Estimated by a model fitted to DFT

compound	theory	remark	work per unit area to separate the interface into two free surfaces [J m⁻²]
PbTe(110) with a RhTe(10-10) overlayer	ML-estimated r2SCAN+rVV10	this method failed a lab check: work of separation	0.4
Te(10-10) with a Sr2Nb5O9(001) overlayer	ML-estimated r2SCAN+rVV10	this method failed a lab check: work of separation	1
Cmme Pb2OClF(010) on F-43m CdSe(110)	ML-estimated r2SCAN+rVV10	-	0.4
Pb(100) with a Cu3Au(100) overlayer	ML-estimated r2SCAN+rVV10	-	1.9
ZnAl2Se4(100) with a Zr2Si(101) overlayer	ML-estimated r2SCAN+rVV10	this method failed a lab check: work of separation	1.4
P4/mbm V3B2(100) on Cmcm YSi(111)	ML-estimated r2SCAN+rVV10	-	3.2
CoSn(0001) with a CaTi2O4(001) overlayer	ML-estimated r2SCAN+rVV10	-	2
VIr3(111) with a Cu(111) overlayer	ML-estimated r2SCAN+rVV10	-	4
CuInS2(110) with a Co2MnSi(110) overlayer	ML-estimated r2SCAN+rVV10	this method failed a lab check: work of separation	1.8
CuS(0001) with a Sm(0001) overlayer	ML-estimated r2SCAN+rVV10	-	4.7
PtTe(0001) with a Ta2N(0001) overlayer	ML-estimated r2SCAN+rVV10	-	2.5
TaS2(0001) with a TiC(100) overlayer	ML-estimated r2SCAN+rVV10	-	0.8
LaOS(110) with an A15 W(111) overlayer	ML-estimated r2SCAN+rVV10	this method failed a lab check: work of separation	2.6
VIr3(111) with a Ru(10-11) overlayer	ML-estimated r2SCAN+rVV10	-	5.9
CaI2(0001) with an AlP(111)A overlayer	ML-estimated r2SCAN+rVV10	-	0.2
Pm-3n Nb3Ge(111) on R-3m Sb(0001)	ML-estimated r2SCAN+rVV10	-	2.3
CaGeN2(110) with a Ti(0001) overlayer	ML-estimated r2SCAN+rVV10	this method failed a lab check: work of separation	3.1
Fd-3m LaMg2(111) on 4H SiC(0001)A	ML-estimated r2SCAN+rVV10	this method failed a lab check: work of separation	4.4
P63/mmc NiAs(10-10) on P-3c1 Mg4Nb2O9(0001)	ML-estimated r2SCAN+rVV10	this method failed a lab check: work of separation	0.5
Pmmn Ag3Sn(100) on P6/mmm AlB2(0001)	ML-estimated r2SCAN+rVV10	-	2
rock-salt NbN(100) with a Bi4Se3(0001) overlayer	ML-estimated r2SCAN+rVV10	-	0.9
FeSi2(110) with a Pr(0001) overlayer	ML-estimated r2SCAN+rVV10	this method failed a lab check: work of separation	3.6
KF(100) with a MgAl2O4(100) overlayer	ML-estimated r2SCAN+rVV10	-	0.9
I4/mmm Mn2Au(110) on R-3c TeO3(0001)	ML-estimated r2SCAN+rVV10	this method failed a lab check: work of separation	4.7